ML-r2SCAN meta-GGA gives triclinic intermetallic ScCoZn₃ (P1̄) a width of the hyperbolic region of 0.000 eV.
ML-r2SCAN meta-GGA gives DyPt4In4 (P63/mmc) a reflectance trough wavelength of 449 nm.